Ba4Re3GeAsH28 in P-1, No. 2 / ML-HSE06 hybrid DFT / estimated VBM–CBM gap 3.6 eV
RbBaLuTeO6 in F-43m, No. 216 / ML-HSE06 hybrid DFT / estimated VBM–CBM gap 4.6 eV
Rb3DyLu2O6 in C2/m, No. 12 / ML-HSE06 hybrid DFT (remark: 4f levels left out) / estimated VBM–CBM gap 5.1 eV
SrTi(BO3)2 in R-3c, No. 167 / ML-HSE06 hybrid DFT / estimated VBM–CBM gap 4.4 eV
TmMgSn in P63mc, No. 186 / ML-HSE06 hybrid DFT (remark: 4f levels left out) / estimated VBM–CBM gap 0.0 eV
K4La3CeS8 in R-3m, No. 166 / ML-HSE06 hybrid DFT / estimated VBM–CBM gap 3.1 eV
Cs2PtAs2Se6 in P-3 / ML-evGW0 / estimated VBM–CBM gap 1.7 eV
Rb3Hf15Ta6N31 in C2/m / ML-HSE06 hybrid DFT / estimated VBM–CBM gap 2.4 eV
Rb2ZnSn in Cmcm, No. 63 / ML-HSE06 hybrid DFT / estimated VBM–CBM gap 0.7 eV
Ho2Sc3S6 in C2/m, No. 12 / ML-HSE06 hybrid DFT (remark: 4f levels left out) / estimated VBM–CBM gap 0.0 eV
Li2EuHfBr8 in I-4, No. 82 / ML-HSE06 hybrid DFT / estimated VBM–CBM gap 2.6 eV
FrYBeTe3 in Cmcm, No. 63 / ML-HSE06 hybrid DFT / estimated VBM–CBM gap 2.0 eV
MnAlReO7 in P-3, No. 147 / ML-HSE06 hybrid DFT / estimated VBM–CBM gap 3.6 eV
Tc2MnAgSi2 in C2, No. 5 / ML-HSEsol / estimated VBM–CBM gap 0.0 eV
Sr2MnAlO5 in P23, No. 195 / ML-HSE06 hybrid DFT / estimated VBM–CBM gap 3.1 eV
Co6MnN5 in P63/mcm / ML-HSE06 hybrid DFT / estimated VBM–CBM gap 0.0 eV
KTl3Pt4As4S8 in P1 / ML-HSE06 hybrid DFT / estimated VBM–CBM gap 1.6 eV
RbNaSeO4 in P63, No. 173 / ML-HSE06 hybrid DFT / estimated VBM–CBM gap 5.8 eV
ZrSb(PO4)3 in R3c / ML-HSE06 hybrid DFT / estimated VBM–CBM gap 4.9 eV
Rh4Ge4NO2F27 in P1, No. 1 / ML-HSE06 hybrid DFT / estimated VBM–CBM gap 2.1 eV
VTe4 in P4/mcc, No. 124 / ML-HSE06 hybrid DFT / estimated VBM–CBM gap 0.0 eV
Ac2CrO6 in P-1, No. 2 / ML-HSE06 hybrid DFT / estimated VBM–CBM gap 3.0 eV
RbBrCl3 in P1 / ML-HSE06 hybrid DFT / estimated VBM–CBM gap 3.4 eV
NiTi7O16 in P21/m, No. 11 / ML-HSE06 hybrid DFT / estimated VBM–CBM gap 2.1 eV